Estimates, from a fitted model

compound | ML-estimated elastic modulus [gigapascals]
Sc₂N₂.₇₁₃₁B₀.₂₃₅₉, 240
Rh3Sn, 210
AgTa₅C₆, 350
Ge₅Ni₄Pt, 160
LaSiTe₆C₄, 30
Ti₀.₉Hf₀.₁C₀.₈₆N₀.₁, 440
InCa₃Li₃P₄, 80
Mn₁.₃₅Co₀.₆₅Ge, 170
La0.42Ho2.58NbO7, 190
ScLaS₃, 90
MoZrHfC₃, 430
Mn3Pd, 150
Fe₀.₄₆Ni₀.₅₄, 200
Ta₀.₁₂Rh₁.₈₈P, 200
C₃Er₂Tb₂, 100
Zr3Os1.02Co0.08Te1.8, 130
Al₈HfC₇, 280
Re₃PrP₅, 240
Ni₂ZrGe₂, 150
InBr₀.₀₅I₀.₉₅, 23
ScPr₃N, 90
Ce₄Mg₇Si₆, 110
B₄MoS₂, 290
DyCl₂, 41
BaAl₂Sm₂O₇, 240
InAu5, 67
Ta₀.₀₃Fe₀.₉₇, 210
LiTbGe, 110
Zn₃YNa₂O₇, 100
YbPt0.8Ni2.2Al9.23, 170
RhTb₃C, 90
TaAlSb, 190